Os (0001)/ZnO (10−10) interface / ML-r2SCAN+rVV10 with HSE06 band edges / n-type Schottky barrier height: 0.3 eV
Ga (010)/YTaO4 (010) interface / ML-r2SCAN+rVV10 with HSE06 band edges / n-type Schottky barrier height: 1.0 eV
NiAl (110)/PbO (001) interface / ML-r2SCAN+rVV10 with HSE06 band edges / n-type Schottky barrier height: 0.8 eV
Tl(0001) on Al2SiO5(101) (andalusite structure) / ML-r2SCAN+rVV10 with HSE06 band edges / n-type Schottky barrier height: 2.3 eV
Al3Sc (111)/LiNbO3 (11−20) interface / ML-r2SCAN+rVV10 with HSE06 band edges / n-type Schottky barrier height: 0.6 eV
Ag (111)/BeO (10−10) interface / ML-r2SCAN+rVV10 with HSE06 band edges / n-type Schottky barrier height: 5.2 eV
Cd (0001)/Si2N2O (110) interface / ML-r2SCAN+rVV10 with HSE06 band edges / n-type Schottky barrier height: 4.1 eV
Ti (0001)/MgF2 (100) interface / ML-r2SCAN+rVV10 with HSE06 band edges / n-type Schottky barrier height: 2.4 eV
Pb (111)/Al2SiO5 (001) interface / ML-r2SCAN+rVV10 with HSE06 band edges / n-type Schottky barrier height: 3.3 eV
Pd (111)/zinc blende-type SiC (110) interface / ML-r2SCAN+rVV10 with HSE06 band edges / n-type Schottky barrier height: 0.9 eV
Nb (110)/BaSO4 (100) interface / ML-r2SCAN+rVV10 with HSE06 band edges / n-type Schottky barrier height: 2.6 eV
Ti (0001)/LaPO4 (010) interface / ML-r2SCAN+rVV10 with HSE06 band edges / n-type Schottky barrier height: 2.6 eV
Cu(111) on SiO2(001) (α-cristobalite structure) / ML-r2SCAN+rVV10 with HSE06 band edges / n-type Schottky barrier height: 3.4 eV
Pd (111)/Y2Si2O7 (110) interface / ML-r2SCAN+rVV10 with HSE06 band edges / n-type Schottky barrier height: 3.1 eV
Pt (111)/diamond-type C (111) interface / ML-r2SCAN+rVV10 with HSE06 band edges / n-type Schottky barrier height: 3.9 eV
Os (0001)/anatase-type TiO2 (101) interface / ML-r2SCAN+rVV10 with HSE06 band edges / n-type Schottky barrier height: 0.3 eV
Mo (110)/Al2SiO5 (001) interface / ML-r2SCAN+rVV10 with HSE06 band edges / n-type Schottky barrier height: 3.2 eV
Sr (111)/ZnO (11−20) interface / ML-r2SCAN+rVV10 with HSE06 band edges / n-type Schottky barrier height: -0.4 eV
TiAl (101)/Sc2Si2O7 (110) interface / ML-r2SCAN+rVV10 with HSE06 band edges / n-type Schottky barrier height: 1.5 eV
V(110) on MgSiN2(100) (β-NaFeO2 structure) / ML-r2SCAN+rVV10 with HSE06 band edges / n-type Schottky barrier height: 2.5 eV
CuPd (110)/La-terminated La2SiO5 (010) interface / ML-r2SCAN+rVV10 with HSE06 band edges / n-type Schottky barrier height: 2.9 eV
Re(0001) on NaF(001) (rock salt structure) / ML-r2SCAN+rVV10 with HSE06 band edges / n-type Schottky barrier height: 4.2 eV
Cu (001)/anatase-type TiO2 (101) interface / ML-r2SCAN+rVV10 with HSE06 band edges / n-type Schottky barrier height: 0.1 eV
CuZn(110) on BaO(110) (rock salt structure) / ML-r2SCAN+rVV10 with HSE06 band edges / n-type Schottky barrier height: 0.8 eV
Ru (0001)/rutile-type TiO2 (110) interface / ML-r2SCAN+rVV10 with HSE06 band edges / n-type Schottky barrier height: 0.5 eV
Ru (0001)/HfGeO4 (112) interface / ML-r2SCAN+rVV10 with HSE06 band edges / n-type Schottky barrier height: 2.9 eV
Mo (110)/LaInO3 (100) interface / ML-r2SCAN+rVV10 with HSE06 band edges / n-type Schottky barrier height: 0.8 eV
Sc (0001)/rutile-type TiO2 (101) interface / ML-r2SCAN+rVV10 with HSE06 band edges / n-type Schottky barrier height: 0.4 eV
TiAl(101) on Ca-ended CaSnO3(010) (orthorhombic perovskite structure) / ML-r2SCAN+rVV10 with HSE06 band edges / n-type Schottky barrier height: 0.0 eV
Ga (010)/CaCO3 (10−14) interface / ML-r2SCAN+rVV10 with HSE06 band edges / n-type Schottky barrier height: 3.6 eV
Bi (0001)/PbWO4 (101) interface / ML-r2SCAN+rVV10 with HSE06 band edges / n-type Schottky barrier height: 2.1 eV
Ni(111) on PbWO4(101) (scheelite structure) / ML-r2SCAN+rVV10 with HSE06 band edges / n-type Schottky barrier height: 2.0 eV